Machine-learning estimates, not calculations

We ran ML-estimated HSE on Sn at the Al position paired with Mn at the Al position (Sn_{Al}–Mn_{Al}) in AlN (aluminum nitride) and found that its E_bind (energy cost of separating the pair) for neutral pair from neutral constituents is 3.01 eV.
We ran estimated HSE on Ca on Ga's site next to Sc on Ga's site in wurtzite GaN in P63mc and found that its E_bind (energy cost of separating the pair) for (Ca_{Ga}–Sc_{Ga})⁺¹ formed from Ca_{Ga}⁺¹ + Sc_{Ga}⁰ is 0.07 eV.
We ran surrogate HSE on K on Zn's site next to P on S's site in zinc-blende ZnS in F-43m and found that its E_bind (energy cost of separating the pair) for Fermi energy at mid-gap is -0.58 eV.
When a Na interstitial paired with As at the In position (Naᵢ–As_{In}) in InGaZnO₄ (IGZO) in P2/m, #10 (atomically ordered alloy) is calculated with ML-estimated HSE, the E_bind (energy cost of separating the pair) for Fermi energy at the valence band edge is -0.46 eV.
We ran ML-predicted HSE on a H interstitial paired with Mn at the Ga position (Hᵢ–Mn_{Ga}) in β-gallium oxide in C2/m, #12 and found that its E_bind (energy cost of separating the pair) for (Mn_{Ga}–Hᵢ)⁺² formed from Mn_{Ga}⁺¹ + Hᵢ⁺¹ is -0.34 eV.
We ran ML-HSE on Hf at the In position paired with As at the In position (Hf_{In}–As_{In}) in InP (indium phosphide) and found that its E_bind (energy cost of separating the pair) for (As_{In}–Hf_{In})⁺² formed from As_{In}⁺¹ + Hf_{In}⁺¹ is -0.18 eV.
When substitutional N paired with substitutional Br (N_{C}–Br_{C}) in cubic diamond (carbon) is calculated with ML-HSE, the E_bind (energy cost of separating the pair) for neutral pair from neutral constituents is 3.41 eV.
When Ca at the Hf position paired with C at the O position (Ca_{Hf}–C_{O}) in HfO₂ (hafnium oxide) in Pca2₁, #29 is calculated with ML-estimated HSE, the E_bind (energy cost of separating the pair) for Fermi energy at mid-gap is 1.74 eV.
We ran ML-predicted HSE on W at the Ga position paired with antisite As on the Ga sublattice (W_{Ga}–As_{Ga}) in GaAs (gallium arsenide) and found that its E_bind (energy cost of separating the pair) for (As_{Ga}–W_{Ga})⁰ formed from As_{Ga}⁰ + W_{Ga}⁰ is 0.39 eV.
When Be on Ge's site next to Hf on Ge's site in rutile GeO2 in P42/mnm is calculated with ML-estimated HSE, the E_bind (energy cost of separating the pair) for (Be_{Ge}–Hf_{Ge})⁺¹ formed from Be_{Ge}⁺¹ + Hf_{Ge}⁰ is 0.44 eV.
We ran surrogate HSE on a vacancy on the Si sublattice paired with Sn at the Ge position (V_{Si}–Sn_{Ge}) in zinc-blende GeSi (atomically ordered alloy) and found that its E_bind (energy cost of separating the pair) for Fermi energy at mid-gap is 0.71 eV.
When a Mn interstitial paired with substitutional Cl (Mnᵢ–Cl_{Si}) in Si (silicon) is calculated with ML-estimated HSE, the E_bind (energy cost of separating the pair) for (Cl_{Si}–Mnᵢ)⁺² formed from Cl_{Si}⁺¹ + Mnᵢ⁺¹ is 1.11 eV.